crystal  space group  theory  remark  result
1L-MoS2/a-B0.7Hf0.3O1.65 interface  -  ML-r2SCAN with hybrid band edges  a learned potential made the glass; this method failed a lab check  conduction-band offset ΔEc (B0.7Hf0.3O1.65 minus MoS2) 2.84 eV
AlNi2Si2  I4/mmm, No. 139  ML-DFT (r2SCAN)  -  plasma energy 5.71 eV